Estimated by a model fitted to DFT

| formula | theory | remark | work per unit area to separate the interface into two free surfaces [J m-2] |
|---|---|---|---|
| ZrSi2(010) on ThN(100) | ML-r²SCAN+rVV10 | - | 3.68 |
| FePt(001) on Nb3Al2C(100) | ML-r²SCAN+rVV10 | - | 4.29 |
| P-6m2 TaN(11-20) on P63/mcm Zr5Si3(0001) | ML-r²SCAN+rVV10 | - | 3.33 |
| TiO2(100) [P4_2/mnm] on RuSi(100) | ML-r²SCAN+rVV10 | - | 0.87 |
| Cmcm Pd3S(001) on P3121 Se(10-10) | ML-r²SCAN+rVV10 | this method failed a lab check: work of separation | 1.53 |
| ZrSi2(010) on NiSi3P4(100) | ML-r²SCAN+rVV10 | this method failed a lab check: work of separation | 2.54 |
| PtSb(10-11) on Na(110) | ML-r²SCAN+rVV10 | - | 1.64 |
| PdAs2(100) on NbRu(101) | ML-r²SCAN+rVV10 | - | 3.2 |
| YbHg(110) on Au(111) | ML-r²SCAN+rVV10 | - | 2.52 |
| P63/mmc Ti3Al(0001) on P63/mmc Hf(0001) | ML-r²SCAN+rVV10 | - | 4.09 |
| Ti9Se2(100) on TmAu(110) | ML-r²SCAN+rVV10 | - | 2.83 |
| Pm-3m YbIn(111) on P63mc GaN(10-10) | ML-r²SCAN+rVV10 | this method failed a lab check: work of separation | 1.65 |